formula, space group, method, SOC-corrected r2SCAN band gap [eV]
CaMgO4Zr, Imma, ML-r²SCAN + spin-orbit coupling, 4.41
Na2Se2Zn, Ibam, ML-r²SCAN + spin-orbit coupling, 2.43
FGaO3Zn2, R-3c, ML-r²SCAN + spin-orbit coupling, 2.12
Cl2H12N2Si14, P21/c, ML-r²SCAN + spin-orbit coupling, 2.23